ML-HSE06 + SOC gives MgS/InxAl1−xAs (x = 0.4375), (001) orientation, at the in-plane lattice constant of GaSb (remark: this method failed a lab check) a ΔEv (MgS relative to In0.4375Al0.5625As) of -1.95 eV.
an ML model of a dielectric-dependent hybrid + SOC gives Ba0.5Ca0.5Zr0.25Sn0.75O3/PbZrxTi1−xO3 (x = 0.5), (001) orientation, at the in-plane lattice constant of Ba0.5Sr0.5TiO3 (remark: this method failed a lab check) a ΔEv (Ba0.5Ca0.5Zr0.25Sn0.75O3 relative to PbZr0.5Ti0.5O3) of -1.71 eV.
an ML model of the study of adsorption in HSE06 (starting from r2SCAN+rVV10's structures) gives the (10-14) surface of Nb2SnC (space group R-3m) a ΔE_ads(CO) at the HSE06 level of -1.48 eV.
ML-r2SCAN meta-GGA predicts that η-W3Mn3C has an incompressibility of 211 GPa.
ML-r2SCAN meta-GGA gives rhombohedral Sr2Ag6BiRu4S8O38 (space group #146) a ΔEf of -1.35 eV/atom.
ML-r2SCAN+U predicts that monoclinic SiB4O8 (space group #9) has a ΔEf of -2.66 eV/atom.
ML-r2SCAN meta-GGA gives a neutral Ag vacancy in Ag3AsO4 (space group P-43n) (Ag-rich) an E_form of 0.63 eV.
ML-r2SCAN+rVV10 gives rhombohedral Tl2SrMgCl6 (space group #148) a hole eff. mass of 2.48 m_e.
ML-r2SCAN+U predicts that tetragonal CsFeGe2O6 (space group #88) has a ΔEf of -1.90 eV/atom.
ML-r2SCAN meta-GGA predicts that La6Sc6SnTe10Pb (space group C2/m) has a predicted band-gap energy of 0.00 eV.
ML-HSE06 + SOC predicts that GaAs1−xSbx (x = 0.0625)/InxAl1−xP (x = 0.3125), (110) orientation, at the in-plane lattice constant of InP (remark: this method failed a lab check) has a ΔEc (In0.3125Al0.6875P relative to GaAs0.9375Sb0.0625) of 0.51 eV.
ML-r2SCAN meta-GGA gives monoclinic SrMg4O5 (space group #11) a κL (avg., isotopically pure, 300 K, r2SCAN-BTE) of 4.8 W/(m K).
ML-r2SCAN+rVV10 predicts that orthorhombic BaTeS3 (space group #33) has a predicted band-gap energy of 1.48 eV.
ML-r2SCAN meta-GGA predicts that monoclinic CaZn3F8 (space group #8) (temperature: 300 K) has a κL (isotopically pure) of 1.85 W/(m K).
ML-r2SCAN meta-GGA predicts that cubic NbMnFeSi (space group #216) has a static dielectric constant κ of 63.6.
ML-r2SCAN+rVV10 predicts that amorphous Ge62Si38 oxide (remark: a learned potential made the glass) has an energy of formation of -2.19 eV/atom.
ML-r2SCAN meta-GGA gives hexagonal Sc4Ti9Fe3Re2As6 (space group #174) a ΔEf of -0.77 eV/atom.
ML-r2SCAN+U gives a (0001)-oriented surface of rhombohedral NaAc2WO6 (space group #148) (from the bulk band edges) a VBM depth below vacuum of 2.10 eV.
ML-r2SCAN+rVV10 predicts that amorphous Ge45Sb23Te32 (remark: a learned potential made the glass) has a Young modulus of 35.9 GPa.
ML-r2SCAN with HSE06 band edges gives the interface between Mg2Cu and Ga2AsP(001) (remark: this method failed a lab check) an electron barrier height of 0.93 eV.
ML-r2SCAN meta-GGA predicts that orthorhombic Pt2GaSb (space group #59) has an unscreened plasma frequency of 6.22 eV.
ML-r2SCAN meta-GGA predicts that a (041)-oriented surface of orthorhombic Ba2SrNi3Sn2Ge (space group #65) has a surface energy σ of 0.68 J/m2.
ML-r2SCAN meta-GGA predicts that Ca10Zn3Ge2Au5 (space group P4/mmm) has a rigidity modulus of 25.7 GPa.
ML-r2SCAN meta-GGA gives Mg2InTaO6 (space group R3) (remark: without LO-TO splitting) a highest-frequency Γ mode without LO–TO splitting of 770 cm-1.